Estimated by a model fitted to DFT

Within surrogate r²SCAN+rVV10, a CuTe (001)/Al (111) junction is found to have a work of separation of 0.4 J/m^2.
Within surrogate r²SCAN+rVV10, a Ta$_{2}$Si (112)/AlPO$_{4}$ (0001) junction (remark: this method failed a lab check: work of separation) is found to have a work of separation of 2.5 J/m^2.
a LuPd (100)/PbI$_{2}$ (0001) [4H polytype] junction was studied in surrogate r²SCAN+rVV10 (remark: this method failed a lab check: work of separation), where its work of separation equals 1.1 J/m^2.
a Pd$_{2}$B (010)/Ta$_{2}$Ni (211) junction was studied in surrogate r²SCAN+rVV10, where its work of separation equals 4.6 J/m^2.
Within surrogate r²SCAN+rVV10, a SrPd$_{5}$ (0001)/GdGaO$_{3}$ (110) junction (remark: this method failed a lab check: work of separation) is found to have a work of separation of 1.8 J/m^2.
a GeS (100)/InAs (111)A junction was studied in surrogate r²SCAN+rVV10, where its work of separation equals 0.4 J/m^2.
a BiFeO$_{3}$ (11-20)/PbTe (110) junction was studied in surrogate r²SCAN+rVV10, where its work of separation equals 0.7 J/m^2.
Fm-3m Na2S(111) on I4/mmm La2O2Te(102) was studied in surrogate r²SCAN+rVV10, where its work of separation equals 0.6 J/m^2.
a Ni (100)/cubic CdSe (100) junction was studied in surrogate r²SCAN+rVV10 (remark: this method failed a lab check: work of separation), where its work of separation equals 2.2 J/m^2.
Within surrogate r²SCAN+rVV10, Pm-3m BaNbO3(110) on Fm-3m YSb(100) is found to have a work of separation of 0.9 J/m^2.
Within surrogate r²SCAN+rVV10, a TaB$_{2}$ (10-12)/KDyS$_{2}$ (10-11) junction (remark: this method failed a lab check: work of separation) is found to have a work of separation of 1.4 J/m^2.
Na (110)/TaN-terminated Ta$_{2}$N (11−21) was studied in surrogate r²SCAN+rVV10 (remark: this method has passed no lab check, and failed one on pairs that react), where its work of separation equals 1.2 J/m^2.
a ZrTe (10-11)/FeAs$_{2}$ (010) junction was studied in surrogate r²SCAN+rVV10 (remark: this method failed a lab check: work of separation), where its work of separation equals 2.3 J/m^2.
I4/mcm CoSn2(110) on Fm-3m Pb(111) was studied in surrogate r²SCAN+rVV10, where its work of separation equals 1.4 J/m^2.
Within surrogate r²SCAN+rVV10, a Fe (100)/LaAsTe (001) junction (remark: this method failed a lab check: work of separation) is found to have a work of separation of 2.2 J/m^2.
Within surrogate r²SCAN+rVV10, Fm-3m Ag(100) on P-3m1 Ba5Ta4O15(0001) (remark: this method failed a lab check: work of separation) is found to have a work of separation of 0.5 J/m^2.
a Pd$_{4}$S (001)/orthorhombic BiVO$_{4}$ (010) junction was studied in surrogate r²SCAN+rVV10 (remark: this method failed a lab check: work of separation), where its work of separation equals 1.3 J/m^2.
Within surrogate r²SCAN+rVV10, an Ir (100)/ZrNi$_{3}$ (0001) junction is found to have a work of separation of 5.4 J/m^2.
Within surrogate r²SCAN+rVV10, Pm-3m SrHg(110) on Fm-3m NbN(100) is found to have a work of separation of 1.3 J/m^2.
Within surrogate r²SCAN+rVV10, Pm-3m Ca3BiN(110) on Immm K2PtS2(001) is found to have a work of separation of 1 J/m^2.
Within surrogate r²SCAN+rVV10, Pm-3n Nb3Sn(100) on R-3m Y2C(10-14) is found to have a work of separation of 2.6 J/m^2.
Within surrogate r²SCAN+rVV10, a Cs$_{2}$TeBr$_{6}$ (100)/Bi$_{2}$SiO$_{5}$ (100) junction is found to have a work of separation of 0.3 J/m^2.
a TaO$_{2}$ (100)/PtGe (011) junction was studied in surrogate r²SCAN+rVV10, where its work of separation equals 0.8 J/m^2.
Within surrogate r²SCAN+rVV10, a Cr$_{2}$AlC (0001)/SrCO$_{3}$ (100) junction (remark: this method failed a lab check: work of separation) is found to have a work of separation of 1.3 J/m^2.